Approximate values from a learned model for materials that may not exist:

Within ML-r2SCAN+rVV10 with HSE06 band edges, Pm-3n Nb3Te(110) on R-3 CrCl3(0001) (remark: this method failed a lab check) is found to have an Ec − EF at the interface of 0.87 eV. Within ML-r2SCAN+rVV10 with HSE06 band edges, orthorhombic Cu3Ge(100) on monoclinic La2Si2O7(001) (remark: this method failed a lab check) is found to have an Ec − EF at the interface of 3.33 eV. Within ML-r2SCAN+rVV10 with HSE06 band edges, cubic TaN(100) on cubic MgS(100) (remark: this method failed a lab check) is found to have an Ec − EF at the interface of 0.70 eV. Within ML-r2SCAN+rVV10 with HSE06 band edges, hexagonal ZrB2(11-20) on tetragonal AgIn5Se8(001) (remark: this method failed a lab check) is found to have an Ec − EF at the interface of 0.52 eV. hexagonal CuS(0001) on rhombohedral Sb2Te3(0001) was studied in ML-r2SCAN+rVV10 with HSE06 band edges (remark: this method failed a lab check), where its Ec − EF at the interface equals -0.46 eV. cubic FeCo(110) on trigonal SrMg2Sb2(10-11) was studied in ML-r2SCAN+rVV10 with HSE06 band edges (remark: this method failed a lab check), where its Ec − EF at the interface equals 0.39 eV. orthorhombic HfSi(001) on TiO2(110) [P4_2/mnm] was studied in ML-r2SCAN+rVV10 with HSE06 band edges (remark: this method failed a lab check), where its Ec − EF at the interface equals 0.38 eV. monoclinic HfTe3(10-1) on orthorhombic Ca2SnO4(101) was studied in ML-r2SCAN+rVV10 with HSE06 band edges (remark: this method failed a lab check), where its Ec − EF at the interface equals 1.45 eV. Within ML-r2SCAN+rVV10 with HSE06 band edges, rock-salt TbTe(100) on tetragonal TeO2(101) (remark: this method failed a lab check; 4f levels left out) is found to have an Ec − EF at the interface of 0.88 eV. Within ML-r2SCAN+rVV10 with HSE06 band edges, hexagonal Sc5Si3(10-10) on rhombohedral KYS2(0001) (remark: this method failed a lab check) is found to have an Ec − EF at the interface of 1.01 eV. Fm-3m Cu(110) on P-3m1 CaI2(0001) was studied in ML-r2SCAN+rVV10 with HSE06 band edges (remark: this method failed a lab check), where its Ec − EF at the interface equals 0.95 eV. cubic TiRu(110) on orthorhombic BaTiO3(100) was studied in ML-r2SCAN+rVV10 with HSE06 band edges (remark: this method failed a lab check), where its Ec − EF at the interface equals 0.30 eV. C2/m Nb6C5(110) on I4/mcm SrS2(112) was studied in ML-r2SCAN+rVV10 with HSE06 band edges (remark: this method failed a lab check), where its Ec − EF at the interface equals 1.17 eV. Within ML-r2SCAN+rVV10 with HSE06 band edges, bcc Cr(110) on rhombohedral Bi2Se3(0001) (remark: this method failed a lab check) is found to have an Ec − EF at the interface of -0.62 eV. Pm-3m ScPd3(110) on Fddd Ag2SO4(011) was studied in ML-r2SCAN+rVV10 with HSE06 band edges (remark: this method failed a lab check), where its Ec − EF at the interface equals 0.76 eV. R-3m Pt2Te3(0001) on Ia-3 Mg3P2(110) was studied in ML-r2SCAN+rVV10 with HSE06 band edges (remark: this method failed a lab check), where its Ec − EF at the interface equals 1.00 eV. R-3m PtCoO2(0001) on P-31m BaSb2O6(10-11) was studied in ML-r2SCAN+rVV10 with HSE06 band edges (remark: this method failed a lab check), where its Ec − EF at the interface equals 1.28 eV. Within ML-r2SCAN+rVV10 with HSE06 band edges, hexagonal Be(10-10) on hexagonal MoS2(0001) (remark: this method failed a lab check) is found to have an Ec − EF at the interface of 0.56 eV. Within ML-r2SCAN+rVV10 with HSE06 band edges, Pnma Co2Si(001) on Cc Ga2S3(010) (remark: this method failed a lab check) is found to have an Ec − EF at the interface of 1.45 eV. cubic YPd3(111) on tetragonal Ba2ZnN2(001) was studied in ML-r2SCAN+rVV10 with HSE06 band edges (remark: this method failed a lab check), where its Ec − EF at the interface equals 0.32 eV. Within ML-r2SCAN+rVV10 with HSE06 band edges, P-3m1 Sc2C(01-11) on Fm-3m MgO(100) (remark: this method failed a lab check) is found to have an Ec − EF at the interface of 2.10 eV. cubic TaIr3(100) on orthorhombic GeAsSe(001) was studied in ML-r2SCAN+rVV10 with HSE06 band edges (remark: this method failed a lab check), where its Ec − EF at the interface equals 1.29 eV. Within ML-r2SCAN+rVV10 with HSE06 band edges, cubic HfC(100) on cubic GaP(110) (remark: this method failed a lab check) is found to have an Ec − EF at the interface of 1.17 eV. Within ML-r2SCAN+rVV10 with HSE06 band edges, Pm-3m YPd3(110) on I4/mmm Nd2O2Te(103) (remark: this method failed a lab check; 4f levels left out) is found to have an Ec − EF at the interface of 1.05 eV. P-421c Pd4Se(100) on Cmmm CdUO4(010) was studied in ML-r2SCAN+rVV10 with HSE06 band edges (remark: this method failed a lab check), where its Ec − EF at the interface equals 0.97 eV. Within ML-r2SCAN+rVV10 with HSE06 band edges, Fm-3m Al(100) on P63/mmc InGaO3(10-12) (remark: this method failed a lab check) is found to have an Ec − EF at the interface of -0.43 eV. Within ML-r2SCAN+rVV10 with HSE06 band edges, rock-salt GdSb(100) on rock-salt LiF(100), coincidence cell 2 (remark: this method failed a lab check; 4f levels left out) is found to have an Ec − EF at the interface of 5.09 eV. P-3m1 NiTe2(0001) on 4H SiC(10-10) was studied in ML-r2SCAN+rVV10 with HSE06 band edges (remark: this method failed a lab check), where its Ec − EF at the interface equals 1.57 eV. P4/mcc TaTe4(100) on P-43m Cu3VS4(110) was studied in ML-r2SCAN+rVV10 with HSE06 band edges (remark: this method failed a lab check), where its Ec − EF at the interface equals 1.45 eV. Within ML-r2SCAN+rVV10 with HSE06 band edges, hexagonal Pm(0001) on cubic CeO2(111) (remark: this method failed a lab check; 4f levels left out) is found to have an Ec − EF at the interface of 0.72 eV. tetragonal Ta3B2(110) on hexagonal CaP(10-10) was studied in ML-r2SCAN+rVV10 with HSE06 band edges (remark: this method failed a lab check), where its Ec − EF at the interface equals 0.22 eV. Within ML-r2SCAN+rVV10 with HSE06 band edges, Fm-3m Cu(111) on Pnma Mg2SiO4(010) (remark: this method failed a lab check) is found to have an Ec − EF at the interface of 2.93 eV.